P63/mmc La(0001) on Pmc21 InGaN2(100) [wurtzite (11-20)]; ML-r2SCAN+rVV10 (remark: this method failed a lab check); work of separation 3.0 J/m²
hexagonal CdSe(10$\bar{1}$0)/Ir(100) junction, lattice match 4; ML-r2SCAN+rVV10 (remark: this method failed a lab check); work of separation 2.2 J/m²
Fm-3m ZrN(100) on Pm-3m TbHg(110); ML-r2SCAN+rVV10 (remark: this method failed a lab check); work of separation 1.9 J/m²
ScAs(100)/AlN(11$\bar{2}$0) junction; ML-r2SCAN+rVV10 (remark: this method failed a lab check); work of separation 1.2 J/m²
TiW(111) [bcc (111)]/ScAl$_3$(100) junction; ML-r2SCAN+rVV10 (remark: this method failed a lab check); work of separation 3.9 J/m²
R-3m RbLuS2(10-14) on P4/mmm FePt(001); ML-r2SCAN+rVV10 (remark: this method failed a lab check); work of separation 1.4 J/m²
P63/mmc K3Sb(0001) on Fm-3m Cu(111), fit 2; ML-r2SCAN+rVV10 (remark: this method failed a lab check); work of separation 0.9 J/m²
hexagonal BN(0001)/NiGe(001) junction; ML-r2SCAN+rVV10 (remark: this method failed a lab check); work of separation 0.4 J/m²
P6/mmm TaB2(10-11) on F-43m SiGe(110); ML-r2SCAN+rVV10 (remark: this method failed a lab check); work of separation 2.1 J/m²
I-43m Li3NbO4(100) on R-3m Cs2O(0001); ML-r2SCAN+rVV10 (remark: this method failed a lab check); work of separation 0.3 J/m²
β-W(100)/LaYO$_3$(100) junction; ML-r2SCAN+rVV10 (remark: this method failed a lab check); work of separation 2.4 J/m²
C2/c Y2MoO6(100) on F-43m GaAs(110); ML-r2SCAN+rVV10 (remark: this method failed a lab check); work of separation 0.8 J/m²
XeF$_4$(10$\bar{2}$)/CaTiO$_3$(001) junction; ML-r2SCAN+rVV10 (remark: this method failed a lab check); work of separation 1.5 J/m²
Ta$_2$Ni(211)/rhombohedral Ga$_2$O$_3$(0001) junction; ML-r2SCAN+rVV10 (remark: this method failed a lab check); work of separation 2.8 J/m²
Cmcm TiSi2(010) on Fm-3m Au(100); ML-r2SCAN+rVV10 (remark: this method failed a lab check); work of separation 2.9 J/m²
Ir$_3$Si(101)/GdVO$_4$(110) junction; ML-r2SCAN+rVV10 (remark: this method failed a lab check); work of separation 1.2 J/m²
Cu$_3$Au(110)/PtSi(100) junction; ML-r2SCAN+rVV10 (remark: this method failed a lab check); work of separation 3.2 J/m²
Mo$_2$N(001)/HoTe(100) junction; ML-r2SCAN+rVV10 (remark: this method failed a lab check); work of separation 1.8 J/m²
Pt(111)/SrCuAs(0001) junction; ML-r2SCAN+rVV10 (remark: this method failed a lab check); work of separation 2.0 J/m²
PtO$_2$(100)/AlSb(110) junction; ML-r2SCAN+rVV10 (remark: this method failed a lab check); work of separation 3.2 J/m²
TaRuSb(100)/SrTiO$_3$(110) junction; ML-r2SCAN+rVV10 (remark: this method failed a lab check); work of separation 1.6 J/m²
Cmcm Y3Ge4(001) on F-43m AlP(110); ML-r2SCAN+rVV10 (remark: this method failed a lab check); work of separation 1.4 J/m²
I4/mmm In(001) on Pnnm CuSe2(010); ML-r2SCAN+rVV10 (remark: this method failed a lab check); work of separation 0.9 J/m²
ZnF$_2$(100)/hexagonal CuAlO$_2$(10$\bar{1}$0) junction; ML-r2SCAN+rVV10 (remark: this method failed a lab check); work of separation 1.1 J/m²